| compound | symmetry | method | modulus of elasticity [GPa] |
|---|---|---|---|
| zirconium silver nitride Zr₄Ag₃N₂ | C2/m | ML-r2SCAN+rVV10 | 158 |
| barium manganese cobalt oxide Ba₃MnCo₂O₉ | C2/m | ML-r2SCAN meta-GGA | 163 |